ML estimates for possibly hypothetical materials (not first-principles results)

ML-DFT-r2SCAN predicts that Ca3 Ge1 O5 in No. 160 has a largest effective e31 of a substrate-clamped film of 0.42 C/m2.

ML-DFT-r2SCAN gives Ga1 O2 S1 Y1 in No. 36 a largest effective e31 of a substrate-clamped film of 0.349 C/m2.

ML-DFT-r2SCAN gives Rh3IrP4Te4 in R3 a largest effective e31 of a substrate-clamped film of 0.214 C/m2.

ML-DFT-r2SCAN predicts that Ge1 O9 Ra1 Si3 in No. 188 has a largest effective e31 of a substrate-clamped film of 0.078 C/m2.

ML-DFT-r2SCAN gives Al1 F6 Li1 Zn1 in No. 150 a largest effective e31 of a substrate-clamped film of 0.098 C/m2.

ML-r²SCAN+U and HSE06 predicts that O4 Rh1 V1 in No. 109 has a largest effective e31 of a substrate-clamped film of 2.10 C/m2.

ML-r²SCAN+U and PBEsol+U gives V4Si2Se3O8 in F-43m a largest effective e31 of a substrate-clamped film of 0.272 C/m2.

ML-r²SCAN+U predicts that Mg2W3O8 in P63mc has a largest effective e31 of a substrate-clamped film of 0.43 C/m2.

ML-r²SCAN+U and HSE06 predicts that FeMnCr2O6 in R3 has a largest effective e31 of a substrate-clamped film of 0.58 C/m2.

ML-r²SCAN+rVV10 and r²SCAN gives Cd4 S6 Si1 in No. 9 a largest effective e31 of a substrate-clamped film of 0.42 C/m2.

ML-DFT-r2SCAN predicts that B2 K1 O6 Sb1 in No. 9 has a largest effective e31 of a substrate-clamped film of 0.41 C/m2.

ML-DFT-r2SCAN predicts that CsSbB2O6 in Cc has a largest effective e31 of a substrate-clamped film of 0.287 C/m2.

ML-r²SCAN+U and HSE06 predicts that Y3MnO7 in C2221 has a largest effective e31 of a substrate-clamped film of 0.173 C/m2.

ML-r²SCAN+rVV10 and r²SCAN predicts that Ag1 In1 Mo1 S4 Te1 in No. 143 has a largest effective e31 of a substrate-clamped film of 0.248 C/m2.

ML-DFT-r2SCAN predicts that Al1 Bi1 P1 Sb1 in No. 24 has a largest effective e31 of a substrate-clamped film of 0.162 C/m2.

ML-r²SCAN+rVV10 and r²SCAN predicts that S6 Ta1 Y1 in No. 6 has a largest effective e31 of a substrate-clamped film of 0.096 C/m2.

ML-r²SCAN and HSE06 gives Ba4ZrIrO9 in P1 a largest effective e31 of a substrate-clamped film of 0.41 C/m2.

ML-r²SCAN+U and HSE06 gives PbTi2VO6 in R3 a largest effective e31 of a substrate-clamped film of 1.45 C/m2.

ML-r²SCAN+U and HSE06 gives GeMoO4 in I41md a largest effective e31 of a substrate-clamped film of 0.346 C/m2.

ML-DFT-r2SCAN gives In1 Mg1 P1 Se1 in No. 9 a largest effective e31 of a substrate-clamped film of 0.200 C/m2.

ML-r²SCAN+rVV10 and r²SCAN gives NaSr6Sn4Sb6P in Cmc21 a largest effective e31 of a substrate-clamped film of 0.165 C/m2.

ML-r²SCAN+rVV10 and r²SCAN gives As4 Ga4 Mg1 Se1 in No. 160 a largest effective e31 of a substrate-clamped film of 0.148 C/m2.

ML-r²SCAN+U and HSE06 gives Ca1 Cd3 Ni2 O12 W2 in No. 1 a largest effective e31 of a substrate-clamped film of 0.62 C/m2.

ML-DFT-r2SCAN predicts that Ga2 Ni3 O14 Pb4 in No. 150 has a largest effective e31 of a substrate-clamped film of 0.46 C/m2.